None of the values below was calculated or measured; each is a machine-learned estimate of what the named method would yield. Some random noise has been added.

Note that the surrogate HSE06 defect-defect binding energy for a single Ge atom replacing Te and a single Au atom replacing Te on neighbouring sites in ML MoTe2 (remark: all defects neutral) is 0.8 eV.
System: the Be2V complex in diamond cubic Si after capturing the Cu interstitial (remark: all defects neutral); functional: surrogate HSE06; incremental interstitial binding energy: about 2.5 eV.
System: a F substitutional on Si neighboring a Sn substitutional on Ge in zinc-blende SiGe (F-43m, no. 216, atomically ordered alloy); functional: surrogate HSE06; binding energy (neutral defects, isolated defects minus complex): 1.0 eV.
Property: minimum segregation energy (interface minus semiconductor interior, at the most favourable site); system: an extra Fe atom between lattice sites at the interface of Si(001) with an overlayer of amorphous HfTiO4 (remark: an idealized interface; a learned potential made the glass); surrogate r2SCAN value: about 0.0 eV.
The binding energy of the complex (energy cost of separating the pair) for neutral defects that surrogate HSE06 assigns to a complex of substitutional La and substitutional Na in diamond-cubic Ge is 2.61 eV.
Surrogate r2SCAN predicts the relaxed separation work (lower of the values for leaving the impurity on the film or on the substrate) for Pd(001) on PtCoO2(11-20) with H at a dose of 2.3e14 cm^-2 between them (remark: not checked against measurements) to be 1.9 J/m^2.
Density functional theory with surrogate HSE06 puts the neutral complex binding energy for a pair of adjacent defects in ML MoSe2 comprising Br substituting for Se and a vacancy left by a missing Se atom at 1.5 eV.
